Learned estimates of DFT results for possibly hypothetical materials.

We ran ML-r²SCAN+rVV10 on Ni(001) on B-terminated TaB2(0001) (aluminium diboride type) (remark: this method failed a lab check) and found that its ideal work of separation (W_sep) is 4.61 J m⁻².

When PdAuSe4 (P2/m) is calculated with ML-r²SCAN (remark: without LO-TO splitting), the top zone-centre optical mode is 240 cm^-1.

We ran ML-r²SCAN+rVV10 on P4/mmm TiAl(101) on Fm-3m BaS(100) (remark: this method failed a lab check) and found that its separation work is 0.89 J m⁻².

When melt-quenched amorphous Ge20As7Sb6Te28Se39 is calculated with ML-r²SCAN+D3 (remark: a learned potential made the glass), the per-atom formation energy is -0.06 eV/atom.